Compound & Theory & Remark & Young's modulus [GPa] \\
\hline
amorphous 64.2TeO2·23.5B2O3·12.3GeO2 & ML-r²SCAN+rVV10 & a learned potential made the glass & 46.7 \\
amorphous Fe54P30Sc10N6 & ML-r2SCAN meta-GGA & a learned potential made the glass; the modulus is about 15% above a fully relaxed glass's & 142 \\